# Surrogate-model predictions for known or invented materials (not simulated directly)

La6MgRh2Pd [R3] by ML-DFT-r2SCAN -> 700–1350 nm absorption cross section per volume of a sphere in water in the small-particle limit 5.7 μm²/μm³